# Output of a DFT surrogate for materials that may not exist (not calculations)

Hf5Nb9Ge3TeC3 [No. 160] was studied in ML-r²SCAN, where its shear modulus equals 92 GPa.

Within ML-HSE, the (100) surface of Dion–Jacobson CsBiNb2O7 (from the bulk band edges) is found to have an ionization energy of 4.93 eV.

amorphous Ta0.57Ti0.2Sc0.15Zr0.08O2.21 was studied in ML-r²SCAN+rVV10 (remark: a learned potential made the glass), where its Young's modulus equals 105 GPa.

monolayer ZrSe2 on Tl(0001) was studied in ML-r²SCAN+rVV10 with HSE06 band edges (remark: this method failed a lab check), where its Ec − EF at the interface equals 0.21 eV.

Within ML-HSE06 on a learned potential's paths, silver diffusing interstitially in TaNb2Ag9S12 [No. 2] (ion charge: 1, path: the easiest) is found to have an Em of 0.27 eV.

Within ML-r²SCAN+rVV10 with HSE06 band edges, a selenium-on-calcium antisite defect in MgCaSe2 [No. 115] (at the defect's most favorable μ limit) (remark: further charges may be stable) is found to have a midgap formation energy of 1.54 eV.

Within ML-r²SCAN with HSE06 band edges, Al on Si's site in Ba3Al2Si3O12 [Ia-3d] (in the growth that favours it most) (remark: further charges may be stable) is found to have a midgap formation energy of -0.50 eV.

Within ML-r²SCAN, TaIr3 on CdSe(0001) is found to have an areal energy density of the interface of 1.54 J/m2.

Within ML-r²SCAN+rVV10 with HSE06 band edges, Fm-3m NaF(100) on Pmn21 Cu2HgSiSe4(010) is found to have a barrier height for holes going from NaF to Cu2HgSiSe4 of -3.45 eV.

Within ML-r²SCAN, Cs4Pa3IrO12 [No. 229] is found to have an electron band mass of 8.3 m0.

Within an ML model of a learned potential, amorphous Ge19S58Sb23 is found to have a ρ of 3.58 g/cm3.

Within ML-r²SCAN+rVV10, CdBe2O3 [No. 36] is found to have a predicted energy band gap of 2.96 eV.

Within ML-HSE, the (1-10) surface of Se2O3F2 [P-1] (from the bulk band edges) is found to have an ionization energy of 8.25 eV.

a RhGa/cadmium sulfide (10-10) stack was studied in ML-r²SCAN, where its areal energy density of the interface equals 1.01 J/m2.

Within ML-r²SCAN, NaLi2LaAs2 [No. 164] is found to have an effective mass of holes of 0.46 m0.

Within ML-r²SCAN+rVV10, the tin(101)/ML MoSSe (Se side down) junction is found to have a rigid work of separation of 0.39 J/m2.

Within ML-r²SCAN+rVV10, KVIn2I2Cl18 [P21] is found to have an electron band mass of 18.2 m0.

Within ML-r²SCAN+rVV10, cobalt digermanide (201) (Cmce) on iron diphosphide (001) (Pnnm) (remark: this method failed a lab check) is found to have an ideal work of separation (W_sep) of 2.67 J/m2.

Within ML-DD-RSH-CAM, Te on Y's site in Y2TeS2 [R3m] (remark: further charges may be stable) is found to have a (+/0) donor level above the valence band of 1.04 eV.

Within ML-r²SCAN, Mn2Pt [No. 63] is found to have a predicted energy band gap of 0.00 eV.

Within ML-r²SCAN+U, CsCoIrF6 [No. 2] is found to have an effective mass of holes of 13.9 m0.

Within ML-HSE06 + SOC, In0.9375Al0.0625As/Al0.625Ga0.375Sb on MgS0.3125Te0.6875(001) (remark: this method failed a lab check) is found to have a barrier height for holes going from In0.9375Al0.0625As to Al0.625Ga0.375Sb of -0.32 eV.

an In0.4375Al0.5625As0.25Sb0.75/In0.1875Ga0.8125As0.9375P0.0625 heterostructure, (001) orientation, at the in-plane lattice constant of InAs was studied in ML-HSE06 + SOC (remark: this method failed a lab check), where its barrier height for holes going from In0.4375Al0.5625As0.25Sb0.75 to In0.1875Ga0.8125As0.9375P0.0625 equals 0.07 eV.

an In0.5Ga0.5As0.5625P0.4375/ZnTe0.6875S0.3125 heterostructure, (001) orientation, at the in-plane lattice constant of GaAs was studied in ML-HSE06 + SOC (remark: this method failed a lab check), where its barrier height for holes going from In0.5Ga0.5As0.5625P0.4375 to ZnS0.3125Te0.6875 equals -0.06 eV.

Within ML-r²SCAN with HSE06 band edges, the hydrogen interstitial in ordered In0.25Ga0.75N [No. 8] (at the defect's most favorable μ limit) (remark: further charges may be stable) is found to have a midgap formation energy of 0.99 eV.

NaInHfCl6 [No. 163] was studied in ML-HSE, where its predicted energy band gap equals 3.54 eV.

La2AlSi2 [P4/mbm] was studied in ML-r²SCAN, where its predicted energy band gap equals 0.00 eV.

Within ML-r²SCAN, the (311) surface of LaN [No. 225] (from the bulk band edges) is found to have an ionization energy of 2.41 eV.

N [No. 166] was studied in ML-r²SCAN+rVV10, quasi-harmonic to first order, where its mean linear thermal expansion coefficient at 300 K from r2SCAN equals 32.9 ppm/K.

Within ML-r²SCAN+rVV10, amorphous Si0.53Ti0.21Mg0.2B0.06O1.77 (remark: a learned potential made the glass) is found to have a ρ of 2.71 g/cm3.

TlAcS2 [No. 166] was studied in ML-r²SCAN+rVV10, where its effective mass of holes equals 0.46 m0.

Within ML-r²SCAN+rVV10, Sr3Ca12Zn5O20 [P21/m] (temperature: 300) is found to have a Tr(κL)/3 of the isotopically pure material at 300 K (BTE, r2SCAN functional) of 3.8 W/m·K.